Machine-learning estimates, not calculations

ML-r2SCAN+rVV10 gives cubic V3Si(110)/cubic SrO(100) (remark: this method failed a lab check: work of separation) a work of separation of 1.5 J/m².
ML-r2SCAN+rVV10 gives tetragonal NbP(103)/hexagonal Ti2InN(0001) a work of separation of 4.3 J/m².